A fitted model's guesses for real and hypothetical materials (not first-principles results)

Formula  Method  Remark  Refractive index at 633 nm
amorphous (SiO2)0.857(B2O3)0.091(Al2O3)0.051  ML-r2SCAN with HSE06's shift  a learned potential made the glass; this method failed a lab check  1.466
amorphous (Al2O3)0.479(B2O3)0.202(WO3)0.319  ML-r2SCAN with HSE06's shift  a learned potential made the glass; this method failed a lab check  1.707
Hf–Al–Y–Nb–O glass (10.8 at.% Hf, 10.4 at.% Al, 9.7 at.% Y, 5 at.% Nb and 64.2 at.% O)  ML-r2SCAN with HSE06's shift  a learned potential made the glass; this method failed a lab check  1.997
amorphous (SiO2)0.411(WO3)0.358(TiO2)0.179(Al2O3)0.053  ML-r2SCAN with HSE06's shift  a learned potential made the glass; this method failed a lab check  1.736
amorphous Si52K35Na7P6 oxide  ML-r2SCAN with HSE06's shift  a learned potential made the glass; this method failed a lab check  1.483
Ti–Pb–O glass (30.1 at.% Ti, 4.9 at.% Pb and 65 at.% O)  ML-r2SCAN with HSE06's shift  a learned potential made the glass; this method failed a lab check  2.430
amorphous Zr71C5O3H21 (at.%, density 1.943 g/cm³)  ML-r2SCAN with HSE06's shift  a learned potential made the glass; this method failed a lab check  2.435
amorphous Ca56Au44 oxide  ML-r2SCAN with HSE06's shift  a learned potential made the glass; this method failed a lab check  2.048
amorphous Cr13Si87 (at.%, density 2.368 g/cm³)  ML-r2SCAN with HSE06's shift  a learned potential made the glass; this method failed a lab check  3.88
amorphous Hf0.7Al0.23Sc0.07O0.74N0.74  ML-r2SCAN with HSE06's shift  a learned potential made the glass; this method failed a lab check  2.372
amorphous (HfO2)0.76(ZnO)0.24  ML-r2SCAN with HSE06's shift  a learned potential made the glass; this method failed a lab check  2.071
amorphous (TiO2)0.515(Nb2O5)0.198(HfO2)0.287  ML-r2SCAN with HSE06's shift  a learned potential made the glass; this method failed a lab check  2.260
amorphous (Al2O3)0.247(ZnO)0.39(GeO2)0.312(In2O3)0.052  ML-r2SCAN with HSE06's shift  a learned potential made the glass; this method failed a lab check  1.803
amorphous (ZrO2)0.857(Ta2O5)0.143  ML-r2SCAN with HSE06's shift  a learned potential made the glass; this method failed a lab check  2.191
amorphous Ag62C38 (at.%, density 2.569 g/cm³)  ML-r2SCAN with HSE06's shift  a learned potential made the glass; this method failed a lab check  2.69
Hf–Ti–Ba–O glass (18.8 at.% Hf, 12.7 at.% Ti, 2.7 at.% Ba and 65.8 at.% O)  ML-r2SCAN with HSE06's shift  a learned potential made the glass; this method failed a lab check  2.152
Si–Ca–La–B–O glass (27.2 at.% Si, 3.9 at.% Ca, 3.2 at.% La, 1.1 at.% B and 64.7 at.% O)  ML-r2SCAN with HSE06's shift  a learned potential made the glass; this method failed a lab check  1.560
amorphous Sb59Si17W16Ga8 oxide  ML-r2SCAN with HSE06's shift  a learned potential made the glass; this method failed a lab check  1.927
amorphous Ta48Si23Hf18Pb11 oxide  ML-r2SCAN with HSE06's shift  a learned potential made the glass; this method failed a lab check  1.961
amorphous SnO2–In2O3–ZnO (58.3 mol% SnO2, 14.3 mol% In2O3, 27.4 mol% ZnO)  ML-r2SCAN with HSE06's shift  a learned potential made the glass; this method failed a lab check  2.093
amorphous Hf0.4Al0.39Sn0.21O0.85N0.64  ML-r2SCAN with HSE06's shift  a learned potential made the glass; this method failed a lab check  2.243
amorphous (GeO2)0.717(SiO2)0.214(Na2O)0.07  ML-r2SCAN with HSE06's shift  a learned potential made the glass; this method failed a lab check  1.612
amorphous (Lu2O3)0.493(SiO2)0.299(HfO2)0.209  ML-r2SCAN with HSE06's shift  a learned potential made the glass; this method failed a lab check  1.906
amorphous Ta76B9H15 (at.%, density 1.978 g/cm³)  ML-r2SCAN with HSE06's shift  a learned potential made the glass; this method failed a lab check  2.576
amorphous (SiO2)0.693(Ta2O5)0.242(B2O3)0.065  ML-r2SCAN with HSE06's shift  a learned potential made the glass; this method failed a lab check  1.700
amorphous Si67Mn33 at 2.163 g/cm³  ML-r2SCAN with HSE06's shift  a learned potential made the glass; this method failed a lab check  3.04
amorphous In48Hf44Zr8 oxide  ML-r2SCAN with HSE06's shift  a learned potential made the glass; this method failed a lab check  2.080
amorphous (La2O3)0.505(Bi2O3)0.364(SiO2)0.131  ML-r2SCAN with HSE06's shift  a learned potential made the glass; this method failed a lab check  2.162
amorphous (SiO2)0.725(ZrO2)0.238(P2O5)0.036  ML-r2SCAN with HSE06's shift  a learned potential made the glass; this method failed a lab check  1.599
amorphous Si83N10H7 (density 2.304 g/cm³)  ML-r2SCAN with HSE06's shift  a learned potential made the glass; this method failed a lab check  3.97
amorphous B77Te23 oxide  ML-r2SCAN with HSE06's shift  a learned potential made the glass; this method failed a lab check  1.708
amorphous (In2O3)0.46(SiO2)0.54  ML-r2SCAN with HSE06's shift  a learned potential made the glass; this method failed a lab check  1.856